Machine-learning estimates, not calculations

| formula | functional | remark | work of separation W<sub>sep</sub> [J/m²] |
|---|---|---|---|
| MoSi<sub>2</sub>(101)/MoSe<sub>2</sub>(0001) junction | estimated r2SCAN+rVV10 | this method failed a lab check: work of separation | 0.5 |
| Ti<sub>2</sub>InN(0001)/Ir<sub>2</sub>Si(001) junction | estimated r2SCAN+rVV10 | - | 5.6 |
| RbErS<sub>2</sub>(0001)/YN(100) junction | estimated r2SCAN+rVV10 | - | 0.2 |
| P63/mmc Co(0001) on P4/mmm CuAu(110) | estimated r2SCAN+rVV10 | - | 3.3 |